Machine-learning estimates, not calculations

Compound	Space group	System	Method	Remark	Result
4H-silicon carbide	-	potassium-magnesium pair (K_i–Mg_Si)	estimated HSE	-	association energy for Mg_Si (q = -1) + K_i (q = +1) → (Mg_Si-K_i) (q = 0) (energy released on pairing) 1 eV
alpha-aluminum oxide	-	oxygen-iron pair (O_i–Fe_Al)	ML-predicted HSE	-	association energy for Fe_Al (q = 0) + O_i (q = 0) → (Fe_Al-O_i) (q = 0) (energy released on pairing) 0.47 eV
monoclinic HfO2	P21/c	S on O's site next to interstitial K	ML-predicted HSE	shallow levels aren't counted	(7+/5+) defect level above the top of the valence band 0.73 eV
silicon-I	-	nickel-nitrogen pair (Ni_i–N_i)	ML-estimated HSE	shallow levels aren't counted	(+/0) defect level above the top of the valence band 0.5 eV